Estimated by a model fitted to DFT

ML-predicted HSE06 predicts that the N-Na pair (N_{O}–Naᵢ) in o-hafnium oxide in Pca2₁ has a binding energy of the complex (N_{O}⁻ + Naᵢ⁺ → (N_{O}–Naᵢ)⁰, positive if bound) of 0.32 eV.

ML-HSE06 predicts that interstitial Cu next to interstitial H in 3C-SiC in F-43m has a binding energy of the complex (Cuᵢ⁺ + Hᵢ⁺ → (Cuᵢ–Hᵢ)²⁺, positive if bound) of -0.13 eV.

ML-estimated HSE06 predicts that the H-N pair (Hᵢ–Nᵢ) in α-alumina in R-3c (remark: shallow levels aren't counted) has a (+/2+) thermodynamic transition level above the valence band edge of 2.27 eV.

surrogate r2SCAN gives Be hopping between interstitial positions in zinc selenide in F-43m (zinc-blende, q = +2) a migration barrier of 0.71 eV.

ML-predicted r2SCAN predicts that vacancy-mediated Nb diffusion on the Ga sublattice in gallium oxide in C2/m (β-phase, q = -2) has a migration barrier of 2.41 eV.

surrogate HSE06 gives interstitial N next to interstitial O in wurtzite GaN in P63mc (remark: shallow levels aren't counted) a (+/2+) thermodynamic transition level above the valence band edge of 0.48 eV.

ML-HSE06 gives the vacancy-K pair (V_{Zr}–Kᵢ) in monoclinic zirconia a binding energy of the complex (Fermi level at the conduction band minimum, positive if bound) of 2.67 eV.

ML-r2SCAN predicts that N hopping between interstitial positions in gallium phosphide in F-43m (zinc-blende, q = +1) has a migration barrier of 1.48 eV.

estimated HSE06 predicts that the Na-P pair (Na_{Zn}–P_{O}) in wurtzite zinc oxide has a binding energy of the complex (neutral pair from neutral constituents, positive if bound) of 1.76 eV.

ML-estimated HSE06 predicts that H hopping between interstitial positions in boron arsenide in F-43m (zinc-blende, q = -1) has a migration barrier of 1.11 eV.

ML-predicted HSE06 predicts that the Y-vacancy pair (Y_{Si}–V_{O}) in zircon-type hafnium silicate (remark: shallow levels aren't counted) has a (-/0) thermodynamic transition level above the valence band edge of 4.36 eV.

ML-estimated HSE06 predicts that a vacancy of Si next to interstitial K in α-quartz SiO2 in P3221 has a binding energy of the complex (V_{Si}⁴⁻ + Kᵢ⁺ → (V_{Si}–Kᵢ)³⁻, positive if bound) of 5.21 eV.

surrogate HSE06 predicts that the Hf-Li pair (Hf_{Ge}–Liᵢ) in zinc blende SiGe in F-43m (ordered mixed crystal) has a binding energy of the complex (neutral pair from neutral constituents, positive if bound) of 0.21 eV.

surrogate HSE06 gives the Fe-K pair (Fe_{Si}–Kᵢ) in beta-silicon nitride (remark: shallow levels aren't counted) a (-/0) thermodynamic transition level above the valence band edge of 3.08 eV.

estimated HSE06 gives the Mn-Ta pair (Mn_{B}–Ta_{B}) in h-boron nitride a binding energy of the complex (neutral pair from neutral constituents, positive if bound) of 2.26 eV.

ML-estimated HSE06 predicts that the As-Y pair (As_{C}–Y_{C}) in carbon in Fd-3m has a binding energy of the complex (As_{C}⁺ + Y_{C}⁺ → (As_{C}–Y_{C})²⁺, positive if bound) of 0.54 eV.